Surrogate-model predictions for possibly hypothetical materials (not simulated directly)

[ML-r²SCAN+rVV10] TiAl(101) on TaN-ended Ta2N(−12−11) (ε-Fe2N structure) (remark: this method failed a lab check): work of separation = 3.8 J/m²
[ML-r²SCAN+rVV10] Ni(001) in contact with B-terminated VB2(0001) (aluminium diboride structure) (remark: this method failed a lab check): work of separation = 5.0 J/m²
[ML-r²SCAN+rVV10] Pt(001) on YF3(001) (β-YF3 structure) (remark: this method failed a lab check): work of separation = 0.7 J/m²
[ML-r²SCAN+rVV10] Pt(111) on TaSi2(0001) (C40 structure) (remark: this method failed a lab check): work of separation = 5.2 J/m²
[ML-r²SCAN+rVV10] Ag(001) in contact with Sr2TiO4(001) (K2NiF4 structure) (remark: this method failed a lab check): work of separation = 0.7 J/m²
[ML-r²SCAN+rVV10] Bi(0001) in contact with La2SiO5(−101) (X1 oxyorthosilicate structure) (remark: this method failed a lab check): work of separation = 0.4 J/m²
[ML-r²SCAN+rVV10] Pt(111) in contact with NiGe(210) (MnP structure) (remark: this method failed a lab check): work of separation = 3.2 J/m²
[ML-r²SCAN+rVV10] Co(0001) in contact with Ti-terminated Ti2AlN(0001) (211 MAX structure) (remark: this method failed a lab check): work of separation = 5.3 J/m²